Estimated by a model fitted to DFT

{"compound": "NdCd(110) with a TbMg(100) overlayer", "method": "ML-r²SCAN+rVV10", "work of separation [J/m²]": 1.96}
{"compound": "R-3m Bi(0001) on Pm-3m AuZn(100)", "method": "ML-r²SCAN+rVV10", "work of separation [J/m²]": 0.97}
{"compound": "P63/mmc Ti2AlC(0001) on Pm-3m AuZn(111)", "method": "ML-r²SCAN+rVV10", "work of separation [J/m²]": 3.62}
{"compound": "Ag2BaSnSe4(001) with a SrCl2(110) overlayer", "method": "ML-r²SCAN+rVV10", "work of separation [J/m²]": 0.45}